CeCo4B4 (P63mc, No. 186); ML-r2SCAN; Debye temperature from the mean phonon frequency 679 K
Cu$_{2}$S$_{3}$Te (Cc, No. 9); ML-r2SCAN; Debye temperature from the mean phonon frequency 334 K
Li2Al2W3O14 (C2/c); ML-r2SCAN; Debye temperature from the mean phonon frequency 800 K
AsFeO$_{4}$Zn$_{2}$ (P1, No. 1); ML-r2SCAN; Debye temperature from the mean phonon frequency 573 K
CoPtSc (Pnma, No. 62); ML-r2SCAN; Debye temperature from the mean phonon frequency 310 K
AgCu$_{7}$Mn$_{3}$Te$_{15}$Zr$_{4}$ (I$\bar{4}$2m, No. 121); ML-r2SCAN; Debye temperature from the mean phonon frequency 235 K
BaSc4AlO7 (P1); ML-r2SCAN+U; Debye temperature from the mean phonon frequency 652 K
Cl$_{5}$I$_{5}$Pr$_{2}$Rb$_{4}$ (Pnma, No. 62); ML-r2SCAN+rVV10; Debye temperature from the mean phonon frequency 189 K
Er$_{2}$NpO$_{6}$ (P4$_{2}$/mnm, No. 136); ML-r2SCAN+U; Debye temperature from the mean phonon frequency 601 K
SSe$_{4}$Sr$_{5}$ (Immm, No. 71); ML-r2SCAN+rVV10; Debye temperature from the mean phonon frequency 246 K
CoSc$_{2}$ (P4/mbm, No. 127); ML-r2SCAN; Debye temperature from the mean phonon frequency 319 K
BeInPS (R3m, No. 160); ML-r2SCAN; Debye temperature from the mean phonon frequency 542 K